# Learned estimates of DFT results for real and hypothetical materials (not simulated directly)

| Crystal | Symmetry | Functional | Result |
|---|---|---|---|
| La5 N1 Se4 | I4/m | ML-r2SCAN, quasi-harmonic to first order | average linear CTE at 300 K (r2SCAN) 11.1 ×10⁻⁶ K⁻¹ |
| MgZnTeS | R3m | ML-r2SCAN, quasi-harmonic to first order | average linear CTE at 300 K (r2SCAN) 7.2 ×10⁻⁶ K⁻¹ |
| Al1 Mn1 Nb4 Si2 | I4/mcm | ML-r2SCAN, quasi-harmonic to first order | average linear CTE at 300 K (r2SCAN) 7.1 ×10⁻⁶ K⁻¹ |
| Na4AgF5 | R-3m | ML-r2SCAN, quasi-harmonic to first order | average linear CTE at 300 K (r2SCAN) 32.7 ×10⁻⁶ K⁻¹ |
| Ca2RuO4 | P21/c | ML-r2SCAN, quasi-harmonic to first order | average linear CTE at 300 K (r2SCAN) 7.2 ×10⁻⁶ K⁻¹ |
| Mg1 N2 Zr1 | I4$_{1}$/amd | ML-r2SCAN, quasi-harmonic to first order | average linear CTE at 300 K (r2SCAN) 9.3 ×10⁻⁶ K⁻¹ |
| La4 Mg3 Ni2 | P2/m | ML-r²SCAN | average linear thermal expansion coefficient at 300 K 14.5 ×10⁻⁶ K⁻¹ |
| Ti4NbO5 | P4/mmm | ML-r2SCAN, quasi-harmonic to first order | average linear CTE at 300 K (r2SCAN) 7.3 ×10⁻⁶ K⁻¹ |
| La4MnOS6 | P63mc | ML-r²SCAN | average linear thermal expansion coefficient at 300 K 13.3 ×10⁻⁶ K⁻¹ |
| Cu2 O21 Ta8 | C2/m | ML-r²SCAN | average linear thermal expansion coefficient at 300 K 4.0 ×10⁻⁶ K⁻¹ |
| Ra2TaN3 | C2/c | ML-r2SCAN, quasi-harmonic to first order | average linear CTE at 300 K (r2SCAN) 10.5 ×10⁻⁶ K⁻¹ |
| Ga2 O3 Ta1 | P$\bar{3}$1m | ML-r2SCAN+rVV10, quasi-harmonic to first order | average linear CTE at 300 K (r2SCAN) 11.4 ×10⁻⁶ K⁻¹ |
| In3 Mg1 Sr4 | Im$\bar{3}$m | ML-r2SCAN, quasi-harmonic to first order | average linear CTE at 300 K (r2SCAN) 20.5 ×10⁻⁶ K⁻¹ |
| Rb3PdF5 | P4/mbm | ML-r2SCAN, quasi-harmonic to first order | average linear CTE at 300 K (r2SCAN) 30.1 ×10⁻⁶ K⁻¹ |
| B2 Eu2 O6 Zn1 | P2$_{1}$ | ML-r²SCAN | average linear thermal expansion coefficient at 300 K 11.6 ×10⁻⁶ K⁻¹ |
| C$_{14}$H$_{12}$IN$_{3}$O$_{6}$ | P$\bar{1}$ | ML-r2SCAN+rVV10, quasi-harmonic to first order | average linear CTE at 300 K (r2SCAN) 21.1 ×10⁻⁶ K⁻¹ |
| Ca6 O8 Si1 | I$\bar{4}$2m | ML-r2SCAN, quasi-harmonic to first order | average linear CTE at 300 K (r2SCAN) 9.9 ×10⁻⁶ K⁻¹ |
| Ba1 Co5 | P6/mmm | ML-r²SCAN | average linear thermal expansion coefficient at 300 K 16.3 ×10⁻⁶ K⁻¹ |
| Mg8Ir4B | Fd-3m | ML-r²SCAN | average linear thermal expansion coefficient at 300 K 9.9 ×10⁻⁶ K⁻¹ |
| Cr1 O8 Pa2 Pb1 | Cmmm | ML-r²SCAN | average linear thermal expansion coefficient at 300 K 5.3 ×10⁻⁶ K⁻¹ |
| As4 Ca4 Sn1 | P$\bar{4}$3n | ML-r2SCAN+rVV10 | average linear thermal expansion coefficient at 300 K 13.1 ×10⁻⁶ K⁻¹ |
| Ga1 O6 Y3 | Cmc2$_{1}$ | ML-r2SCAN, quasi-harmonic to first order | average linear CTE at 300 K (r2SCAN) 8.4 ×10⁻⁶ K⁻¹ |
| ordered HfSi$_{0.5}$Ge$_{1.5}$ | P$\bar{6}$m2 | ML-r²SCAN | average linear thermal expansion coefficient at 300 K 10.1 ×10⁻⁶ K⁻¹ |
| Ge2 Mo3 | P4/mbm | ML-r²SCAN | average linear thermal expansion coefficient at 300 K 9.0 ×10⁻⁶ K⁻¹ |
| Tb4AuGe6Al6 | F-43m | ML-r2SCAN, quasi-harmonic to first order | average linear CTE at 300 K (r2SCAN) 12.3 ×10⁻⁶ K⁻¹ |
| Mn1 Ni2 Rh1 | P4/mmm | ML-r2SCAN, quasi-harmonic to first order | average linear CTE at 300 K (r2SCAN) 11.5 ×10⁻⁶ K⁻¹ |
| Cu2 Mn1 V1 | R$\bar{3}$m | ML-r2SCAN, quasi-harmonic to first order | average linear CTE at 300 K (r2SCAN) 14.1 ×10⁻⁶ K⁻¹ |
| Al6 Hf2 Ir21 | Fm$\bar{3}$m | ML-r²SCAN | average linear thermal expansion coefficient at 300 K 7.3 ×10⁻⁶ K⁻¹ |
| La6Zr23Co | Fm-3m | ML-r2SCAN, quasi-harmonic to first order | average linear CTE at 300 K (r2SCAN) 8.1 ×10⁻⁶ K⁻¹ |
| Ba6 Ge2 N1 O1 | Fm$\bar{3}$m | ML-r2SCAN, quasi-harmonic to first order | average linear CTE at 300 K (r2SCAN) 15.3 ×10⁻⁶ K⁻¹ |
| ordered Hf$_{0.2}$Ti$_{0.8}$Rh | P4/mmm | ML-r2SCAN, quasi-harmonic to first order | average linear CTE at 300 K (r2SCAN) 9.2 ×10⁻⁶ K⁻¹ |
| Cr3FeCo6Ge2B3 | R-3m | ML-r2SCAN, quasi-harmonic to first order | average linear CTE at 300 K (r2SCAN) 10.2 ×10⁻⁶ K⁻¹ |